ML-r2SCAN predicts that Fe6Sb2P (space group P-62m) has a 633 nm reflectance of 59.1 %.
ML-r2SCAN predicts that Ti2Pt2Cu2InAl (space group P-4m2) has a 633 nm reflectance of 51.0 %.
ML-r2SCAN gives Zn6Ge3Sb2Rh (space group Pna21) a 633 nm reflectance of 54.8 %.
ML-r2SCAN gives La2Pt2Ag (space group P4/mbm) a 633 nm reflectance of 48.3 %.
ML-r2SCAN predicts that TiVRh6 (space group P4/mmm) has a 633 nm reflectance of 71.3 %.
ML-r2SCAN predicts that Sc2PtSi6 (space group Cmmm) has a 633 nm reflectance of 55.9 %.
ML-r2SCAN+rVV10 predicts that Ge3SeS2 (space group C2/c) has a 633 nm reflectance of 60.5 %.
ML-r2SCAN gives Mn5CoGe2 (space group Pbam) a 633 nm reflectance of 53.9 %.
ML-r2SCAN predicts that CaSc4ZnP2 (space group R-3m) has a 633 nm reflectance of 38.7 %.
ML-r2SCAN predicts that ZrNi5In2 (space group I4/mmm) has a 633 nm reflectance of 60.5 %.
ML-r2SCAN predicts that SrHf2Zn3 (space group P6/mmm) has a 633 nm reflectance of 53.5 %.
ML-r2SCAN predicts that Ba2NiAu6Y (space group R-3m) has a 633 nm reflectance of 51.4 %.
ML-r2SCAN predicts that LaZr7Ti3Fe4Co21 (space group I-4m2) has a 633 nm reflectance of 57.8 %.
ML-r2SCAN gives Cs3Sc7Zr3S15 (space group Cm) a 633 nm reflectance of 13.5 %.
ML-r2SCAN gives Fe5Rh4Sn (space group P4/mmm) a 633 nm reflectance of 55.8 %.
ML-r2SCAN predicts that AgSc2Ga4 (space group Immm) has a 633 nm reflectance of 53.1 %.
ML-r2SCAN predicts that MnTiN2 (space group I41/amd) has a 633 nm reflectance of 39.8 %.
ML-r2SCAN gives HfMnAs (space group Pnma) a 633 nm reflectance of 52.5 %.
ML-r2SCAN gives LaYCo4In2 (space group Pmm2) a 633 nm reflectance of 55.5 %.
ML-r2SCAN predicts that SrNiLi2 (space group R-3m) has a 633 nm reflectance of 58.3 %.
ML-r2SCAN predicts that YNi4CuPd2 (space group R-3m) has a 633 nm reflectance of 61.9 %.
ML-r2SCAN gives ScTi2Al5 (space group I4/mmm) a 633 nm reflectance of 55.1 %.
ML-r2SCAN predicts that Sn5Si2Bi2 (space group C2/m) has a 633 nm reflectance of 69.5 %.
ML-r2SCAN gives Ca5Zn (space group I4/mcm) a 633 nm reflectance of 77.9 %.